Estimated by a model fitted to DFT

Zr(0001) on top of IrSi(011); surrogate r²SCAN+rVV10 (remark: this method has passed no lab check, and failed one on pairs that react); work of separation (WoS) 4.42 J/m²
P213 CoSi(110) on P63/mmc Nd(0001); surrogate r²SCAN+rVV10; work of interfacial separation 3.15 J/m²
CuZn(110) on top of CeO2(110); surrogate r²SCAN+rVV10 (remark: this method failed a lab check: a work of adhesion's change between two substrates); work of separation (WoS) 1.43 J/m²
P41212 Ti5Si4(101) on F-43m CdTe(110); surrogate r²SCAN+rVV10 (remark: this method failed a lab check: work of separation); work of interfacial separation 1.53 J/m²
C2/m Ni3Sn4(001) on Fd-3m SrPd2(100); surrogate r²SCAN+rVV10; work of interfacial separation 2.46 J/m²
film of trigonal HfTe2(0001) on tetragonal Mo5Si3(100); surrogate r²SCAN+rVV10; work of interfacial separation 1.03 J/m²
film of trigonal La2O2Se(0001) on trigonal Ac2O3(0001); surrogate r²SCAN+rVV10; work of interfacial separation 2.02 J/m²
Pmmm KAuO2(011) on I-42d CuInSe2(101); surrogate r²SCAN+rVV10; work of interfacial separation 0.77 J/m²
film of β-W(110) on cubic YPt3(111); surrogate r²SCAN+rVV10; work of interfacial separation 4.58 J/m²
film of cubic YMg(100) on tetragonal Cr5B3(101); surrogate r²SCAN+rVV10; work of interfacial separation 3.62 J/m²
I-42d CuInSe2(101) on P63/mmc MoS2(0001); surrogate r²SCAN+rVV10; work of interfacial separation 0.23 J/m²
film of cubic LaRh2(110) on monoclinic YTaO4(001); surrogate r²SCAN+rVV10 (remark: this method failed a lab check: work of separation); work of interfacial separation 1.49 J/m²
film of α-MoB(001) on hexagonal TiSe(10-10); surrogate r²SCAN+rVV10; work of interfacial separation 2.28 J/m²
Cr(110) on LaAlO3(11−20) (rhombohedral perovskite structure); surrogate r²SCAN+rVV10 (remark: this method failed a lab check: a work of adhesion's change between two substrates); work of separation (WoS) 1.89 J/m²
film of tetragonal Nb5Se4(100) on tetragonal BaTe2(112); surrogate r²SCAN+rVV10 (remark: this method failed a lab check: work of separation); work of interfacial separation 0.67 J/m²
film of tetragonal K2PdCl4(001) on ε-ZnO2H2(001); surrogate r²SCAN+rVV10; work of interfacial separation 0.47 J/m²